AlNbTi9Sc (Cccm) / ML-r²SCAN / stiffness coefficient c11 160 GPa
CaSr3Te3Se (F-43m) / ML-r2SCAN+rVV10 / stiffness coefficient c11 39 GPa
Ag7YBr12 (P3121) / ML-r²SCAN / stiffness coefficient c11 37 GPa
TeNiRh6 (I4/mmm) / ML-r²SCAN / stiffness coefficient c11 320 GPa
SrAgHf7O16 (P1) / ML-r²SCAN / stiffness coefficient c11 313 GPa
RuCo2Zr3 (P4/mmm) / ML-r²SCAN / stiffness coefficient c11 272 GPa
Tc12NaCl25 (P-1) / ML-r2SCAN+rVV10 / stiffness coefficient c11 38 GPa
RaLaMnO4 (Cmcm) / ML-r2SCAN+U / stiffness coefficient c11 201 GPa
Bi2Ni4Ti3Sb2 (I-42m) / ML-r²SCAN / stiffness coefficient c11 200 GPa
Zr6Ca2Se2S3N6 (Imma) / ML-r²SCAN / stiffness coefficient c11 194 GPa
Y4Ta3Te6PtS3 (P2/m) / ML-r2SCAN+rVV10 / stiffness coefficient c11 111 GPa
C14H16As14Zn (C2/m) / ML-r2SCAN+rVV10 / stiffness coefficient c11 44 GPa
CaBFeTiO6 (Pc) / ML-r2SCAN+U and HSE06 / stiffness coefficient c11 298 GPa
Cr3TlSe5 (C2/m) / ML-r²SCAN / stiffness coefficient c11 80 GPa
Pd10V5Hf3O3 (P2/m) / ML-r²SCAN / stiffness coefficient c11 272 GPa
In2Ag8Sn5Rh5 (P4/mmm) / ML-r²SCAN / stiffness coefficient c11 168 GPa